Machine-learning estimates, not calculations

I4/mcm Zr₂Ni (110) covered by I4/mmm indium (101); surrogate r2SCAN+rVV10; work of separation: 2.9 J/m2
R3̄m LaSb₅O₁₂ (101̄4) covered by Pm3̄n Nb₃Pt (110); surrogate r2SCAN+rVV10 (remark: this method failed a lab check: work of separation); work of separation: 4.3 J/m2
Fm3̄m cesium fluoride (110) covered by I4₁/amd titanium dioxide (101); surrogate r2SCAN+rVV10; work of separation: 0.7 J/m2
P6₃/mmc cobalt (101̄1) covered by R3̄m molybdenum diboride (101̄4); surrogate r2SCAN+rVV10; work of separation: 4.5 J/m2
I4/m Ti₅Se₄ (110) covered by Pm3̄n Mo₃Ge (100); surrogate r2SCAN+rVV10; work of separation: 2 J/m2
P6/mmm niobium diboride (101̄1) covered by P3̄m1 Sb₂Te (0001); surrogate r2SCAN+rVV10; work of separation: 0.9 J/m2
I4̄2m Cu₂CdSnTe₄ (101) covered by I4₁/amd tin (110); surrogate r2SCAN+rVV10 (remark: this method failed a lab check: work of separation); work of separation: 0.9 J/m2
P6̄m2 zirconium monotelluride (112̄0) covered by I4₁/amd yttrium disilicide (001); surrogate r2SCAN+rVV10; work of separation: 1.5 J/m2